Estimates from a network trained on simulations for known or invented materials:

Within ML-DFT-r2SCAN, La$_2$MgIr$_4$Si$_3$ (P-4m2, tetragonal) is found to have an estimated electronic band gap of 0.00 eV.